Estimates from a network trained on simulations for possibly hypothetical materials (not simulated directly).

ML-r²SCAN gives Bi4 Ga1 Mn1 (Cmmm) a root mean square (RMS) electron velocity on the Fermi surface of 7.18 ×10⁵ m/s.
ML-r²SCAN gives Be4 La3 Se4 (Immm) a formation energy per atom including spin-orbit coupling of -1.18 eV per atom.
ML-r²SCAN gives Co4 Pb1 Zr5 (P4/m) a resistivity × MFP, worst axis of 51 ×10⁻¹⁶ Ω m².
ML-r2SCAN+rVV10 shifted to the HSE06 gap gives Cu3 S1 Ta1 Te3 (R3m) an energy at which direct absorption first reaches 10 per micrometre of 2.65 eV.
ML-r²SCAN predicts that Cu2 Nb3 (I4/mmm) has a CIE L* of 80.9.
ML-r2SCAN+rVV10 gives In2 Pd1 Se4 (P-3m1) a reflectance at the local minimum of the reflection spectrum of 26.1 %.
ML-r²SCAN gives Ag2 Sc8 Zn1 (P-1) a lowest Drude plasma frequency of 1.13 eV.
ML-r²SCAN predicts that Se3 Ti1 Zn1 (P321) has a specific heat at constant volume at 298 K of 0.342 J/g·K.
ML-r²SCAN gives Nb1 Sb4 Sc1 (F-43m) an ε″ (interband, 2 eV) of 27.0.
ML-r²SCAN predicts that Ca8 Rh1 Sn2 (C2/m) has an ε″ (interband, 3 eV) of 9.4.
ML-r²SCAN predicts that W52Ni12Si11B25 amorphous alloy (remark: a learned potential made the glass) has a mean number of nearest neighbours of 11.5.
ML-r²SCAN predicts that Cu4 Ti3 Zn4 (Immm) has an ε″ (interband, 5 eV) of 8.9.
ML-r²SCAN predicts that Au2 Ba8 Pt1 (C2/m) has an average interband ε₂ between 800 and 2500 nm of 27.0.
ML-r2SCAN+rVV10 predicts that Sr32Hf7ZrP32 (P-42m) (at 300 K) has a lattice contribution to the thermal diffusivity of 1.41 mm²/s.
ML-r2SCAN+SOC predicts that Cl8 H26 Ni1 O10 S2 Sn18 (P-1) has a spin-splitting parameter α of the valence band of 0.0000 eV Å.
ML-r²SCAN predicts that Bi4 O11 V4 (P-1) has a magnetisation μ0M of 0.063 T.